film of Ni3Si on SiGe (110) | ML-r²SCAN with HSE06 band edges (remark: this method failed a lab check) | electron barrier: 0.66 eV
film of MgAu on c-BN (001) | ML-r²SCAN with HSE06 band edges (remark: this method failed a lab check) | electron barrier: 2.94 eV
film of Sc3In on AlN (0001) | ML-r²SCAN with HSE06 band edges (remark: this method failed a lab check) | electron barrier: 2.78 eV
film of WB on GaN (000-1) | ML-r²SCAN with HSE06 band edges (remark: this method failed a lab check) | electron barrier: 0.35 eV
ScAl3 on diamond(110) | ML-r²SCAN with HSE06 band edges (remark: this method failed a lab check) | electron barrier: 4.29 eV
film of Ca2N on AlN (000-1) | ML-r²SCAN with HSE06 band edges (remark: this method failed a lab check) | electron barrier: 3.22 eV
film of RhTe2 on 4H-SiC (000-1) | ML-r²SCAN with HSE06 band edges (remark: this method failed a lab check) | electron barrier: 1.57 eV
film of FeCo2Ga on BeTe (001) | ML-r²SCAN with HSE06 band edges (remark: this method failed a lab check) | electron barrier: 2.03 eV
TaPt3 on Si(001) | ML-r²SCAN with HSE06 band edges (remark: this method failed a lab check) | electron barrier: 0.62 eV
film of ReO3 on InAs (110) | ML-r²SCAN with HSE06 band edges (remark: this method failed a lab check) | electron barrier: -0.20 eV
film of TiN on Ge (110) | ML-r²SCAN with HSE06 band edges (remark: this method failed a lab check) | electron barrier: 0.65 eV
film of Hf2Cu on BP (001) | ML-r²SCAN with HSE06 band edges (remark: this method failed a lab check) | electron barrier: 0.82 eV